Estimated by a model fitted to DFT

cubic RbAu(110)/cubic PbTiO3(100) stack; ML-r²SCAN+rVV10; work of separation: 0.75 J m⁻²
P63/mmc MnSb(10-11) on Pnnm InS(010); ML-r²SCAN+rVV10 (remark: this method failed a lab check: work of separation); work of separation: 1.35 J m⁻²
P-421c Pd4S(100) on P4/nmm SnO(001); ML-r²SCAN+rVV10 (remark: this method failed a lab check: work of separation); work of separation: 2.02 J m⁻²
R-3m Sr3V2O8(0001) on Fd-3m Ge(100); ML-r²SCAN+rVV10; work of separation: 0.56 J m⁻²
P-62m Pd2Ge(10-10) on P63/mmc Ru(0001); ML-r²SCAN+rVV10; work of separation: 3.6 J m⁻²
rhombohedral Mo3Te4(01-12)/cubic ZrO2(110) stack; ML-r²SCAN+rVV10 (remark: this method failed a lab check: work of separation); work of separation: 0.64 J m⁻²
Pnma IrSi(010) on Fm-3m CsF(110); ML-r²SCAN+rVV10 (remark: this method failed a lab check: work of separation); work of separation: 1 J m⁻²
P4/mbm V3B2(201) on Pm-3m SrTiO3(100); ML-r²SCAN+rVV10 (remark: this method failed a lab check: work of separation); work of separation: 2.32 J m⁻²
hexagonal TiSe(10-10)/orthorhombic Na2S5(001) stack; ML-r²SCAN+rVV10 (remark: this method failed a lab check: work of separation); work of separation: 1.27 J m⁻²
tetragonal TiAlN2(110) [rock salt (100)]/rhombohedral PdCoO2(0001) stack; ML-r²SCAN+rVV10; work of separation: 4.16 J m⁻²
cubic ScB12(111)/cubic MgSe(100) stack; ML-r²SCAN+rVV10 (remark: this method failed a lab check: work of separation); work of separation: 0.9 J m⁻²
Co(0001) on SrSnO3(001) (orthorhombic perovskite structure); ML-r²SCAN+rVV10 (remark: this method failed a lab check: a work of adhesion's change between two substrates); work of separation: 2.16 J m⁻²